Surrogate-model predictions

cubic Th3P4 (110) grown on cubic GeTe (100); ML-predicted r2SCAN+rVV10; work of separation per unit area: 1.02 J m⁻²
R-3m HgIn(10-14) on Pnma ZrPtGe(100); ML-predicted r2SCAN+rVV10; work of separation per unit area: 2.62 J m⁻²